These calculated values have been blurred a little, so none is exact.

The approximate r2SCAN+rVV10 result for the unrelaxed interfacial cleavage energy of single-layer WS$_{2}$ in contact with Ni(100) is 2.1 J/m^2.
The approximate r2SCAN+rVV10 functional places the unrelaxed interfacial cleavage energy for single-layer PtSe$_{2}$ in contact with ZrSiS at about 0.28 J/m^2.
We report the approximate r2SCAN+rVV10 unrelaxed interfacial cleavage energy for single-layer PtTe$_{2}$ in contact with Ru(10-11) as about 1.65 J/m^2.
The table lists the approximate DFT-r2SCAN work of separation with slabs frozen at the interface geometry for a film of Al$_{3}$Cu on SiO$_{2}$ (remark: a learned potential made the glass) as 0.41 J/m^2.
For monolayer arsenene on TaS2, approximate r2SCAN+rVV10 gives the unrelaxed interfacial cleavage energy as about 0.08 J/m^2.
System: a film of crystalline TaN on HfO$_{2}$, with 2 interfacial O atoms per nm² (remark: a learned potential made the glass); functional: approximate DFT-r2SCAN; work of separation with slabs frozen at the interface geometry: 2.21 J/m^2.
For single-layer MoS$_{2}$ in contact with TiSe$_{2}$, we find the approximate r2SCAN+rVV10 unrelaxed interfacial cleavage energy to be about 0.38 J/m^2.
Using approximate DFT-r2SCAN, we find that the work of separation with slabs frozen at the interface geometry for a film of Cd$_{3}$Si on HfO$_{2}$ (remark: a learned potential made the glass) is 0.7 J/m^2.
Approximate r2SCAN+rVV10 | single-layer PdSe$_{2}$ in contact with Bi(01-12) | unrelaxed interfacial cleavage energy | about 0.1 J/m^2
The table lists the approximate DFT-r2SCAN work of separation with slabs frozen at the interface geometry for a film of largely disordered LuV on ZrO$_{2}$, with 4.5 interfacial O atoms per nm² (remark: a learned potential made the glass) as about 4.12 J/m^2.
Result for a film of largely disordered Mg on Al$_{2}$O$_{3}$, with 4.5 interfacial O atoms per nm² (remark: a learned potential made the glass), approximate DFT-r2SCAN level, work of separation with slabs frozen at the interface geometry: about 2.3 J/m^2.
The approximate DFT-r2SCAN work of separation with slabs frozen at the interface geometry for HfLu on amorphous ZrO2 (remark: a learned potential made the glass) is 4.43 J/m^2.
Entry for a film of crystalline TaZrN$_{2}$ on ZrO$_{2}$, with 4.5 interfacial O atoms per nm² (remark: a learned potential made the glass): approximate DFT-r2SCAN work of separation with slabs frozen at the interface geometry = about 5.5 J/m^2.
The short answer is that the approximate DFT-r2SCAN work of separation with slabs frozen at the interface geometry for a film of crystalline TaWC$_{2}$ on Al$_{2}$O$_{3}$, with 7 interfacial O atoms per nm² (remark: a learned potential made the glass) is 2.99 J/m^2.
The predicted unrelaxed interfacial cleavage energy for monolayer SnS2 on Os(0001) (remark: the sheet didn't stay whole), using approximate r2SCAN+rVV10, is 7.03 J/m^2.
[approximate DFT-r2SCAN] The work of separation with slabs frozen at the interface geometry for a film of largely disordered Pb$_{3}$Ca on ZrO$_{2}$ (remark: a learned potential made the glass) is about 2.0 J/m^2.
In approximate DFT-r2SCAN, the work of separation with slabs frozen at the interface geometry associated with a film of crystalline HfTiN$_{2}$ on HfO$_{2}$, with 2 interfacial O atoms per nm² (remark: a learned potential made the glass) is about 4.03 J/m^2.
The work of separation with slabs frozen at the interface geometry for TlZr on amorphous HfO2 (remark: a learned potential made the glass), according to approximate DFT-r2SCAN, is about 1.80 J/m^2.
